Approximate values: calculated results with some random noise added.

At the approximate HSE06 hybrid DFT level, the binding energy Eb (neutral defects, > 0 is attractive) for the V_O-C_Al associate in corundum (Al2O3) (remark: C_Al–v_O can rearrange into a lower defect) is 2.39 eV.
With exchange and correlation described by approximate HSE06 hybrid DFT, the binding energy Eb (neutral defects, > 0 is attractive) for a vacancy of Si next to interstitial H in 3C-SiC (F-43m) (remark: v_Si–H_i can rearrange into a lower defect; v_Si can rearrange into a lower defect) is about 4.77 eV.
Next is B on Ge's site next to Sb on Ge's site in diamond-cubic Ge (Fd-3m), where approximate HSE06 hybrid DFT puts the binding energy Eb (neutral defects, > 0 is attractive) at 1.27 eV.
The binding energy Eb (neutral defects, > 0 is attractive) that approximate HSE06 hybrid DFT assigns to the Li_i-Si_Ge associate in diamond-cubic Ge is about 0.41 eV.
Note that the approximate HSE06 hybrid DFT binding energy Eb (neutral defects, > 0 is attractive) for the P_Se-Cl_Se associate in 2H-WSe2 is about 1.84 eV.
Question: For the In_Ga-Ga_As associate in zinc-blende GaAs, what is the binding energy Eb (neutral defects, > 0 is attractive) in approximate HSE06 hybrid DFT? Answer: about -0.6 eV.
Here the binding energy Eb (neutral defects, > 0 is attractive) for the H_i-Sr_Zr associate in m-ZrO2 (remark: the host may rearrange around Sr_Zr(0)) is given by approximate HSE06 hybrid DFT as 3.8 eV.
Estimated binding energy Eb (neutral defects, > 0 is attractive) for the Si_Hf-Si_Hf associate in monoclinic HfO2 (approximate HSE06 hybrid DFT): 0.9 eV.
This section concerns the O_S-F_S associate in 2H-MoS2 (P6_3/mmc, #194), whose binding energy Eb (neutral defects, > 0 is attractive) in approximate HSE06 hybrid DFT is about 0.8 eV.
Approximate HSE06 hybrid DFT | the Ge_Ga-Ge_Ga associate in monoclinic Ga2O3 | binding energy Eb (neutral defects, > 0 is attractive) | about 0.0 eV
Applied to the V_Zr-Hf_Zr associate in monoclinic ZrO2 (remark: the host may rearrange around Hf_Zr–v_Zr(0); Hf_Zr–v_Zr can rearrange into a lower defect; the host may rearrange around v_Zr(0); v_Zr can rearrange into a lower defect), approximate HSE06 hybrid DFT gives the binding energy Eb (neutral defects, > 0 is attractive) as about -0.1 eV.
Here the binding energy Eb (neutral defects, > 0 is attractive) for the Zr_Hf-In_Hf associate in monoclinic HfO2 (P2_1/c, #14) is given by approximate HSE06 hybrid DFT as 0.13 eV.
We report the approximate HSE06 hybrid DFT binding energy Eb (neutral defects, > 0 is attractive) for the C_Si-As_Si associate in diamond cubic Si (Fd-3m, #227) as about -0.1 eV.
Question: For the K_Sn-F_O associate in alpha-SnO (P4/nmm, #129), what is the binding energy Eb (neutral defects, > 0 is attractive) in approximate HSE06 hybrid DFT? Answer: 0.95 eV.
For the W_In-Ga_Zn associate in InGaZnO4 (P2/m, #10, an ordered alloy), we find the approximate HSE06 hybrid DFT binding energy Eb (neutral defects, > 0 is attractive) to be -0.26 eV.
For a system consisting of the C_i-Te_Si associate in diamond cubic Si (Fd-3m, #227) (remark: the host may rearrange around Te_Si–C_i(0)), the approximate HSE06 hybrid DFT binding energy Eb (neutral defects, > 0 is attractive) is 2.2 eV.
